crystal; symmetry; system; functional; remark; result
BaRaLu2In2Ge2O12; P-1; at 300 K; ML-DFT-r2SCAN; -; lattice thermal conductivity κl in the absence of isotopic disorder 2.2 W/(m K)
In0.6875Ga0.3125As/In0.125Ga0.875As on In0.8125Al0.1875P(001); -; -; ML-HSE06 + SOC; this method failed a lab check; hole barrier from the first layer into the second layer 0.0 eV
LaHf₂N₃; No. 164; neutral missing nitrogen atom, N-rich limit; ML-DFT-r2SCAN; -; energy of formation 3.9 eV
Ge₁₄Sb₁₁Se₇₅ glass; -; -; ML-r²SCAN with HSE06's shift; "a learned potential made the glass; this method failed a lab check"; estimated Tauc optical gap 1.6 eV
Si₂₀As₁₃Sb₁₁S₅₆ glass; -; -; ML-r²SCAN+D3; a learned potential made the glass; per-atom formation energy -0.4 eV/atom
YFeTeO₆; No. 163; -; ML-DFT-r2SCAN; -; total (electronic + ionic) dielectric constant 14
tetragonal cadmium silicon arsenide (110) on rhombohedral molybdenum disulfide (0001); -; -; ML-r²SCAN+rVV10 with HSE06 band edges; -; hole barrier from the film into the substrate 0.3 eV
single-layer zirconium trisulfide/aluminum (110); -; -; ML-r²SCAN+rVV10 with HSE06 band edges; this method failed a lab check; Schottky barrier height for electrons 0.1 eV
Ti₅NbSn₄; No. 123; -; ML-DFT-r2SCAN; -; ωp 3.1 eV
PuMg₂Sb₂; No. 164; -; ML-r²SCAN+rVV10; -; modulus of rigidity 29 GPa
LiZrIrSi; No. 216; -; ML-DFT-r2SCAN; -; estimated Eg 1.8 eV
Ir₃Ge; No. 221; v_Ir migration, path: the easiest; ML-r²SCAN on a learned potential's paths; -; diffusion barrier 2.1 eV
monolayer HfSe2 on TiC(100); -; -; ML-r²SCAN+rVV10 with HSE06 band edges; this method failed a lab check; Schottky barrier height for electrons 0.2 eV
film of cubic PtSn₂ (110) on rhombohedral strontium cyanamide (011̄2); -; -; ML-r²SCAN+rVV10 with HSE06 band edges; this method failed a lab check; Schottky barrier height for electrons 2.4 eV
amorphous SiO₂/HfO₂ gate stack with 75% Y–25% Ho oxide dipole layer; -; -; ML-DFT-r2SCAN; "a learned potential made the glass; this method failed a lab check; the HfO2 is largely crystalline"; ΔVth -0.38 V
film of bcc sodium (110) on rhombohedral alumina (011̄2), fit 2; -; -; ML-r²SCAN+rVV10 with HSE06 band edges; this method failed a lab check; Schottky barrier height for electrons 2.9 eV
neodymium scandium oxide; No. 140; -; ML-DFT-HSE06; 4f levels left out; estimated Eg 5.4 eV
amorphous Ge18P41Se41; -; -; ML-r²SCAN+rVV10; a learned potential made the glass; mass per unit volume 3.7 g/cc
monolayer GeS on IrO2(110); -; -; ML-r²SCAN+rVV10; -; Wad (unrelaxed) 2.8 J m-2
film of tetragonal CuAu (110) on silicon carbide (110) [F4̄3m]; -; -; ML-r²SCAN+rVV10 with HSE06 band edges; this method failed a lab check; Schottky barrier height for electrons 0.7 eV
SiOSe; No. 198; -; ML-DFT-r2SCAN; without LO-TO splitting; highest-frequency Γ mode without LO–TO splitting 1002 cm^-1
face-centered cubic aluminium; -; dilute-limit Cu incorporation; ML-DFT-r2SCAN; -; solution energy relative to the elemental solute -0.1 eV
ScTa2; I4/mmm; -; ML-DFT-r2SCAN; -; bulk modulus B0 118 GPa
barium fluorotitanate; No. 166; potassium substituting for barium; ML-r²SCAN with HSE06 band edges; further charges may be stable; (1+/0) charge transition level above the VBM 0.8 eV